monoclinic Lu₃Y₁₃O₂₄ (space group C2, No. 5) was studied in ML-DFT (r2SCAN), where its mean electron effective mass equals 0.56 electron masses.

rhombohedral Sr₁₅Bi₂Sb₄Te₃S₁₅ (space group R3m, No. 160) was studied in ML-hybrid DFT (HSE06), where its electronic permittivity equals 6.76.